# Predictions of a model fitted to DFT

P-43m Cu3NbSe4(110) on Pbam PbZrO3(100) by ML-r2SCAN+rVV10 with HSE06 band edges → valence-band edge of Cu₃NbSe₄ above that of PbZrO₃ 0.7 eV
orthorhombic ZnSb(100)/half-Heusler YPtSb(110) junction by ML-r2SCAN+rVV10 with HSE06 band edges → valence-band edge of ZnSb above that of YPtSb -0.5 eV
cubic PbS(111)/orthorhombic GeS(100) junction, lattice match 2 by ML-r2SCAN+rVV10 with HSE06 band edges → valence-band edge of PbS above that of GeS 1.1 eV
cubic CuI(110)/trigonal SiO₂(10-10) junction by ML-r2SCAN+rVV10 with HSE06 band edges → valence-band edge of CuI above that of SiO₂ 3.6 eV
hexagonal GaN(11-20)/hexagonal WSe₂(0001) junction by ML-r2SCAN+rVV10 with HSE06 band edges → valence-band edge of GaN above that of WSe₂ -1.2 eV
Fd-3m Si(111) on P-3m1 HfS2(0001) by ML-r2SCAN+rVV10 with HSE06 band edges → valence-band edge of Si above that of HfS₂ 0.8 eV
cubic CdTe(100)/fluorite ThO₂(111) junction, lattice match 2 by ML-r2SCAN+rVV10 with HSE06 band edges → valence-band edge of CdTe above that of ThO₂ 2.5 eV
Fd-3m La2Zr2O7(110) on Pm-3m TlBr(110) by ML-r2SCAN+rVV10 with HSE06 band edges → valence-band edge of La₂Zr₂O₇ above that of TlBr -1.3 eV